{"compound": "strontium bromate (Sr(BrO3)2)", "space_group": "P-4, no. 81", "method": "ML-r²SCAN", "static permittivity": 7.6}
{"compound": "Ag2CdGeSe4", "space_group": "I-42m", "system": "Nd on Cd's site", "method": "ML-HSE", "remark": "further charges may be stable; 4f levels left out", "transition level above valence band (+1/0) [eV]": 0.83}
{"compound": "YHfThClO5", "space_group": "C2/c, no. 15", "system": "temperature: 300", "method": "ML-r2SCAN+rVV10", "mean lattice thermal conductivity with one isotope of each element at 300 K by the Boltzmann equation in r2SCAN [W/(m K)]": 4.1}
{"compound": "Nb2Te2Se", "space_group": "C2/m, no. 12", "method": "ML-r²SCAN", "resistivity at 300 K [μΩ cm]": 177}
{"compound": "Pnnm Pd2B(110) on Pn-3m Cu2O(110)", "method": "ML-r2SCAN+rVV10 with HSE06 band edges", "remark": "this method failed a lab check", "electron barrier [eV]": 1.12}
{"compound": "LiGe5Te4S12", "space_group": "C2/m", "method": "ML-r2SCAN+rVV10", "plasma frequency [eV]": 1.54}
{"compound": "lanthanum palladium oxide (La2Pd2O5)", "space_group": "P42/m, no. 84", "system": "Ag at an interstitial site (Ag(i))", "method": "ML-DD-RSH-CAM", "remark": "further charges may be stable", "transition level above valence band (+1/0) [eV]": 2.79}
{"compound": "LaAl0.75Sc0.25O3–LaScO3 heterointerface on a (001) SrTiO3 substrate", "method": "an ML model of a dielectric-dependent hybrid + SOC", "remark": "this method failed a lab check", "electron barrier from the first layer into the second [eV]": 0.20}